{"compound": "Ba1 Pd2 Rh1", "space_group": "Pmmn, no. 59", "method": "ML-r²SCAN", "resistivity × MFP, worst axis [×10⁻¹⁶ Ω m²]": 105}
{"compound": "Al1 Er2 Fe2", "space_group": "Immm, no. 71", "method": "ML-r²SCAN", "resistivity × MFP, worst axis [×10⁻¹⁶ Ω m²]": 34.7}
{"compound": "Cr3 Mo1 Sn2 Y4 Zn2", "space_group": "R3m, no. 160", "method": "ML-r²SCAN", "resistivity × MFP, worst axis [×10⁻¹⁶ Ω m²]": 61}
{"compound": "Ni1 Re3 Y2", "space_group": "R-3m, no. 166", "method": "ML-r²SCAN", "resistivity × MFP, worst axis [×10⁻¹⁶ Ω m²]": 15.0}
{"compound": "Tl6Fe3P2S", "space_group": "C2/m", "method": "ML-r2SCAN+rVV10", "resistivity × MFP, worst axis [×10⁻¹⁶ Ω m²]": 88}
{"compound": "Au1 Co1 Ge1", "space_group": "Pnma, no. 62", "method": "ML-r²SCAN", "resistivity × MFP, worst axis [×10⁻¹⁶ Ω m²]": 40.5}
{"compound": "Cu1 Fe2 Ni9", "space_group": "P4/mmm, no. 123", "method": "ML-r²SCAN", "resistivity × MFP, worst axis [×10⁻¹⁶ Ω m²]": 10.9}
{"compound": "HfRh4In3", "space_group": "I4/mmm", "method": "ML-r²SCAN", "resistivity × MFP, worst axis [×10⁻¹⁶ Ω m²]": 47.8}
{"compound": "Ag1 Ir2 Nb1", "space_group": "P4/mmm, no. 123", "method": "ML-r²SCAN", "resistivity × MFP, worst axis [×10⁻¹⁶ Ω m²]": 25.0}
{"compound": "C1 Hf1 Nb1", "space_group": "P4/nmm, no. 129", "method": "ML-r²SCAN", "resistivity × MFP, worst axis [×10⁻¹⁶ Ω m²]": 19.2}
{"compound": "Al2 Ca1 Pt1 Zn1", "space_group": "I4mm, no. 107", "method": "ML-r²SCAN", "resistivity × MFP, worst axis [×10⁻¹⁶ Ω m²]": 13.5}
{"compound": "In1 Pd3 Ti2", "space_group": "P-3m1, no. 164", "method": "ML-r²SCAN", "resistivity × MFP, worst axis [×10⁻¹⁶ Ω m²]": 25.5}
{"compound": "Ge1 Sb1 Sc4 Te2", "space_group": "P2/m, no. 10", "method": "ML-r²SCAN", "resistivity × MFP, worst axis [×10⁻¹⁶ Ω m²]": 30.5}
{"compound": "Al1 C2 La2 Sc1 Sn1", "space_group": "Cmmm, no. 65", "method": "ML-r²SCAN", "resistivity × MFP, worst axis [×10⁻¹⁶ Ω m²]": 76}
{"compound": "Zr2Co2Rh4C", "space_group": "I4/mmm", "method": "ML-r²SCAN", "resistivity × MFP, worst axis [×10⁻¹⁶ Ω m²]": 29.7}
{"compound": "Pd3 W1 Zr4", "space_group": "P4/mmm, no. 123", "method": "ML-r²SCAN", "resistivity × MFP, worst axis [×10⁻¹⁶ Ω m²]": 17.1}
{"compound": "Ba1 Pt1 Sn2 Y1", "space_group": "I4mm, no. 107", "method": "ML-r²SCAN", "resistivity × MFP, worst axis [×10⁻¹⁶ Ω m²]": 38.9}
{"compound": "CaMo2Ga4", "space_group": "Cmmm", "method": "ML-r²SCAN", "resistivity × MFP, worst axis [×10⁻¹⁶ Ω m²]": 30.7}
{"compound": "Bi1 C2 Ca4 Ge1", "space_group": "P-6m2, no. 187", "method": "ML-r²SCAN", "resistivity × MFP, worst axis [×10⁻¹⁶ Ω m²]": 480}
{"compound": "Ca1 In1 Sn1", "space_group": "P-62m, no. 189", "method": "ML-r²SCAN", "resistivity × MFP, worst axis [×10⁻¹⁶ Ω m²]": 35.1}
{"compound": "C1 Mg1 O2 Ru1", "space_group": "P4/mmm, no. 123", "method": "ML-r²SCAN", "resistivity × MFP, worst axis [×10⁻¹⁶ Ω m²]": 97}
{"compound": "Ca2 Ni1 Pd3", "space_group": "R-3m, no. 166", "method": "ML-r²SCAN", "resistivity × MFP, worst axis [×10⁻¹⁶ Ω m²]": 18.9}
{"compound": "Cd3Ni4Sn3Rh2", "space_group": "C2/m", "method": "ML-r²SCAN", "resistivity × MFP, worst axis [×10⁻¹⁶ Ω m²]": 21.5}
{"compound": "Pt9CuRh2", "space_group": "R-3m", "method": "ML-r²SCAN", "resistivity × MFP, worst axis [×10⁻¹⁶ Ω m²]": 8.2}